Output of a DFT surrogate for real and hypothetical materials:

crystal & space group & theory & G-modulus [GPa] \\
\hline
TlMg(ZnO$_3$)(OH) & P6$_3$/m, no. 176 & ML-r2SCAN+rVV10 & 29.2 \\
Hf$_3$RuZn$_2$ & P4/mmm, no. 123 & ML-r2SCAN & 71 \\
Ga$_3$Sb$_3$S$_8$O$_4$ & C2, no. 5 & ML-r2SCAN & 17.3 \\
La2IrGa & Amm2 & ML-r2SCAN & 14.2 \\